Values estimated by a neural network for materials that may not exist (not first-principles results):

* K2Na2CdAs2 (R-3m), temperature: 300: ML-r²SCAN+rVV10 mean lattice thermal conductivity with one isotope of each element at 300 K by the Boltzmann equation in r2SCAN 1.55 W/(m K)
* IrF3(0001) on top of In4Se3(010): ML-r²SCAN+rVV10 with HSE06 band edges valence offset (film less substrate) -0.98 eV
* Al2AgF7 (#2): an ML model of an optimally tuned hybrid with spin-orbit coupling estimated band gap 8.12 eV
* tungsten disulfide (WS2) (#194), Nb atom occupying a W lattice site: ML-r²SCAN+rVV10 with HSE06 band edges (remark: further charges may be stable) transition level above valence band (0/-1) 0.09 eV